Crystal	Theory	Remark	ρ [g/cm^3]
amorphous SiO2-HfO2-WO3 (molar ratio 82:10:8)	ML-r2SCAN+rVV10	a learned potential made the glass	3.18